Properties predicted by machine learning (not simulated directly).

SiO2(001) [I-42d] covered by trigonal Ge2As2Te5(0001) was studied in ML-r²SCAN+rVV10 with HSE06 band edges, where its valence band offset ΔEv (positive if lower in SiO2) equals 4.23 eV. Within ML-r²SCAN with HSE06 band edges, the Ga_i defect in Cu2CdGeSeS3 [P1, #1] (under the most favorable growth conditions for the defect) (remark: further charges may be stable) is found to have a ΔHf (EF = E_VBM + Eg/2) of 2.97 eV. Within ML-r²SCAN with HSE06's shift, amorphous Hf42Zr33Al19Sr6 oxynitride with 32% N (remark: a learned potential made the glass; this method failed a lab check) is found to have an estimated E_Tauc of 3.58 eV. O vacancy in MgHg(SO4)2 [C2/m] (in the growth that favours it most) was studied in ML-r²SCAN with HSE06 band edges (remark: further charges may be stable), where its ΔHf (EF = E_VBM + Eg/2) equals 1.31 eV. orthorhombic Ba2ZnAs2(010) covered by cubic perovskite SrMnO3(110) was studied in ML-r²SCAN+rVV10 with HSE06 band edges, where its valence band offset ΔEv (positive if lower in Ba2ZnAs2) equals -1.69 eV. Within ML-r2SCAN meta-GGA, Hf in Cu at 850 K is found to have a ΔG_seg at grain boundaries of -0.82 eV. NiRe2O8 (nickel perrhenate) [P-1, #2] was studied in ML-r²SCAN+rVV10, where its effective mass (holes) equals 5.8 m_0. LaBi2Ag3F12 [P-1, #2] was studied in ML-HSE06 hybrid DFT, where its estimated electronic band gap equals 4.78 eV. FeTiO3F [Cc, #9] was studied in ML-r²SCAN+U, where its electron effective mass m* equals 9.7 m_0. Cu(001) on HfGeO4(112) (scheelite structure) was studied in ML-r²SCAN+rVV10 with HSE06 band edges, where its n-type Schottky barrier height equals 2.85 eV. Within ML-r²SCAN+rVV10, ScOBr (scandium oxybromide) [P4/nmm, #129] (absolute temperature 300 K) is found to have an isotopically pure lattice thermal conductivity of 7.5 W m-1 K-1. amorphous Nb73B18Cr9 was studied in ML-r2SCAN meta-GGA (remark: a learned potential made the glass), where its energy of formation ΔEf equals 0.03 eV atom⁻¹. Within ML-HSE06 hybrid DFT, BeAl2SiP4 [I-4] is found to have a formation enthalpy of -0.57 eV atom⁻¹. Within ML-r2SCAN meta-GGA, MnCoPd [P1, #1] is found to have a modulus of rigidity (G) of 60 GPa. Ni2AlGa(110) surface [Fm-3m, #225] was studied in ML-RPBE, where its RPBE-calculated carbon adsorption energy ΔE_C* equals 2.82 eV. A-site-ordered quadruple perovskite PbHg3Ti4O12 [Im-3, #204] was studied in ML-r2SCAN meta-GGA, where its bulk elastic modulus equals 194 GPa. Na4FeSbO6 [C2, #5] was studied in ML-r²SCAN+U, where its effective mass (holes) equals 12.3 m_0. Yttrium hopping between interstitial positions in Y4C5 [Pbam, #55] (path: the easiest) was studied in ML-r²SCAN on a learned potential's paths, where its diffusion barrier equals 1.18 eV. Within ML-r²SCAN+rVV10 with HSE06 band edges, tetragonal Cu2HgSiTe4(103) covered by monoclinic LaNbO4(110) is found to have a valence band offset ΔEv (positive if lower in Cu2HgSiTe4) of -2.50 eV. Within ML-r2SCAN meta-GGA, Na2RuSbO6 [R-3, #148] is found to have a r2SCAN electronic dielectric constant of 5.58. LiSi2B [P4_2/nmc, #137] was studied in ML-HSE06 hybrid DFT, where its estimated electronic band gap equals 1.38 eV. Within ML-r²SCAN+rVV10, ML MoS2 contacted by Cu(100) is found to have an unrelaxed work of separation W_sep of 1.12 J/m^2. Within ML-r2SCAN meta-GGA, the interface between Si and InAlP2(001) is found to have an interface energy E_int of 0.56 J/m^2. the interface between ScGa and BAs(001) was studied in ML-r²SCAN with HSE06 band edges (remark: this method failed a lab check), where its n-type Schottky barrier height equals 0.98 eV.